Estimated by a model fitted to DFT

film of orthorhombic CrB (021) on hexagonal TiB2 (10-12) | ML-estimated r²SCAN+rVV10 | ideal work of separation (W_sep) 5.7 J m-2